* YC3N5 (#61): ML-r2SCAN + SOC r2SCAN band gap with spin-orbit coupling 3.26 eV
* Y2S7O17Cl2 (#13): ML-r2SCAN + SOC r2SCAN band gap with spin-orbit coupling 3.06 eV
* C8H7BrO2Sb (#2): ML-r2SCAN + SOC r2SCAN band gap with spin-orbit coupling 2.82 eV
* NaSH (#11): ML-r2SCAN + SOC r2SCAN band gap with spin-orbit coupling 3.77 eV